Output of a DFT surrogate for materials that may not exist.

ML-r²SCAN predicts that crystalline MoOs on a-HfO2 (remark: a learned potential made the glass; this method failed a lab check) has an effective work function of the metal on the dielectric of 4.3 eV. ML-r²SCAN predicts that Hf3Fe on a-Al2O3 (remark: a learned potential made the glass; this method failed a lab check) has an effective work function of the metal on the dielectric of 3.6 eV. ML-r²SCAN predicts that Fe3Mg on a-ZrO2 (remark: a learned potential made the glass; this method failed a lab check) has an effective work function of the metal on the dielectric of 3.6 eV. ML-r²SCAN gives SiPt on amorphous ZrO2 (remark: a learned potential made the glass; this method failed a lab check) an effective work function of the metal on the dielectric of 4.2 eV. ML-r²SCAN gives La3Pd on a-Al2O3 (remark: a learned potential made the glass; this method failed a lab check) an effective work function of the metal on the dielectric of 3.4 eV. ML-r²SCAN gives crystalline SnZrN2 on amorphous ZrO2 (remark: a learned potential made the glass; this method failed a lab check) an effective work function of the metal on the dielectric of 3.9 eV. ML-r²SCAN gives Ir3Sb on amorphous HfO2 with 4.5 O/nm² between them (remark: a learned potential made the glass; this method failed a lab check) an effective work function of the metal on the dielectric of 5.4 eV. ML-r²SCAN gives Cd3Al on amorphous HfO2 with 7 O/nm² between them (remark: a learned potential made the glass; this method failed a lab check) an effective work function of the metal on the dielectric of 4.4 eV. ML-r²SCAN predicts that V3Sc on a-ZrO2 (remark: a learned potential made the glass; this method failed a lab check) has an effective work function of the metal on the dielectric of 3.7 eV. ML-r²SCAN gives AuAg on amorphous Al2O3 with 2 O/nm² between them (remark: a learned potential made the glass; this method failed a lab check) an effective work function of the metal on the dielectric of 5.5 eV. ML-r²SCAN predicts that crystalline TaC on a-HfSiO4 (remark: a learned potential made the glass; this method failed a lab check) has an effective work function of the metal on the dielectric of 4.2 eV. ML-r²SCAN predicts that MgTi on a-Al2O3 (remark: a learned potential made the glass; this method failed a lab check) has an effective work function of the metal on the dielectric of 3.4 eV. ML-r²SCAN predicts that Pt3In on a-ZrO2 (remark: a learned potential made the glass; this method failed a lab check) has an effective work function of the metal on the dielectric of 4.7 eV. ML-r²SCAN predicts that CaTi on a-Al2O3 (remark: a learned potential made the glass; this method failed a lab check) has an effective work function of the metal on the dielectric of 3.3 eV. ML-r²SCAN gives crystalline HfWC2 on amorphous HfO2 with 4.5 O/nm² between them (remark: a learned potential made the glass; this method failed a lab check) an effective work function of the metal on the dielectric of 3.9 eV. ML-r²SCAN predicts that La3Mn on a-ZrO2 (remark: a learned potential made the glass; this method failed a lab check) has an effective work function of the metal on the dielectric of 3.6 eV. ML-r²SCAN gives crystalline MoNb on a-HfSiO4, interfacial oxygen 7 nm⁻² (remark: a learned potential made the glass; this method failed a lab check) an effective work function of the metal on the dielectric of 4.6 eV. ML-r²SCAN predicts that Ti3Ba on a-HfO2, interfacial oxygen 7 nm⁻² (remark: a learned potential made the glass; this method failed a lab check) has an effective work function of the metal on the dielectric of 3.3 eV. ML-r²SCAN predicts that GaMg on a-HfO2 (remark: a learned potential made the glass; this method failed a lab check) has an effective work function of the metal on the dielectric of 3.3 eV. ML-r²SCAN predicts that HfIr on a-Al2O3, interfacial oxygen 4.5 nm⁻² (remark: a learned potential made the glass; this method failed a lab check) has an effective work function of the metal on the dielectric of 4.2 eV. ML-r²SCAN gives BaMg on a-Al2O3 (remark: a learned potential made the glass; this method failed a lab check) an effective work function of the metal on the dielectric of 3.3 eV. ML-r²SCAN predicts that Ag3Ir on amorphous ZrO2 (remark: a learned potential made the glass; this method failed a lab check) has an effective work function of the metal on the dielectric of 4.1 eV. ML-r²SCAN gives W3Ti on a-Al2O3 (remark: a learned potential made the glass; this method failed a lab check) an effective work function of the metal on the dielectric of 3.9 eV. ML-r²SCAN predicts that LaTi on amorphous HfSiO4 (remark: a learned potential made the glass; this method failed a lab check) has an effective work function of the metal on the dielectric of 3.7 eV.